BaSrZn4 [Immm] by ML-r2SCAN -> Drude plasma energy ħΩ_p 4.22 eV
calcium carbonate (0001) [R-3c] covered by rubidium fluoride (100) [Fm-3m] by ML-r²SCAN+rVV10 (remark: this method failed a lab check) -> work of separation W_sep 0.54 J m-2
Sr0.5Pb0.5Zr0.5Sn0.5O3/Sr0.5Ca0.5Sn0.25Ti0.75O3 heterojunction, coherently strained to (001)-oriented KNbO3 by an ML model of a dielectric-dependent hybrid+SOC (remark: this method failed a lab check) -> ΔE_v (Sr0.5Pb0.5Zr0.5Sn0.5O3 relative to Sr0.5Ca0.5Sn0.25Ti0.75O3) 0.72 eV
titanium carbide (100) contact to 1L α-In2Se3 (octahedral indium down) by ML-r²SCAN+rVV10 with HSE06 band edges (remark: this method failed a lab check) -> n-type SBH -0.37 eV
AlAsSb (37.5% Sb)/InGaAs (18.75% In) heterojunction, coherently strained to (001)-oriented GaAs by ML-HSE06+SOC (remark: this method failed a lab check) -> ΔE_v (AlAs0.625Sb0.375 relative to In0.1875Ga0.8125As) 0.06 eV
Cu2CdGeSe4 (copper cadmium germanium selenide) [I-42m, #121], Mg substitutional on Cu by ML-HSE06 (remark: further charges may be stable) -> ε(1+/0) − E_v 0.85 eV
Cd2GeSiP4 [I-4], Li on Cd's site by ML-HSE06 (remark: further charges may be stable) -> ε(1+/0) − E_v 0.02 eV
AlAu3Sc4(01-18) surface [R-3m, #166] by ML-r²SCAN+rVV10 -> electron work function 3.83 eV